The following values are all machine-learning estimates of the named functional's results, rather than calculations or measurements. Some random noise has been added.

Modelling nitrogen on a host lattice site at the boundary between Si (111) and a film of YIn (relaxed from COD 1539397) (remark: an idealized interface) with ML-predicted DFT (r2SCAN), one finds that the segregation energy (negative when the best interface site is more stable than a site inside the semiconductor) is -1.85 eV.
For the complex formed by interstitial Zr and Al on the Ga site (Zrᵢ–Al_Ga) in wurtzite gallium nitride, we find the ML-predicted hybrid DFT (HSE06) association energy for neutral defects (> 0 is attractive) to be 1.3 eV.
Turning to a Cr–Sb defect pair (Cr_i–Sb_As) in zinc blende BAs, the ML-predicted hybrid DFT (HSE06) association energy (> 0 is attractive) for neutral defects amounts to about 0.20 eV.
At the ML-predicted hybrid DFT (HSE06) level, the E$_{b}$ (neutral pair from neutral constituents, positive = bound) for Pd on Si's site next to Sn on Si's site in diamond cubic Si (Fd-3m) is 0.40 eV.
Within the ML-predicted hybrid DFT (HSE06) approximation, the association energy (positive if bound) for neutral defects for Fe on Si's site next to Sb on Si's site in diamond cubic Si (Fd-3m) takes the value 1.8 eV.
The interfacial dopant segregation energy that ML-predicted DFT (r2SCAN) assigns to nitrogen at a site normally held by Si placed at the Mo3Si-on-Si (110) interface (remark: an idealized interface) is -2.74 eV.
Method: ML-predicted hybrid DFT (HSE06); property: pair binding energy for neutral pair from neutral constituents (positive means attraction); structure: the complex formed by a substitutional strontium impurity and a substitutional calcium impurity in diamond-cubic germanium; value: 2.60 eV.
Question: For the WGe2/Si (110) interface with one lithium atom in an interstitial position (remark: an idealized interface), what is the bulk-to-interface segregation energy in ML-predicted DFT (r2SCAN)? Answer: about -0.2 eV.
We report the ML-predicted DFT (r2SCAN) dopant segregation energy (best interface site relative to the semiconductor interior, negative if the interface is preferred) for an interstitial copper atom at the interface of Hf2Cu on Ge (001) (remark: an idealized interface) as about -2.5 eV.
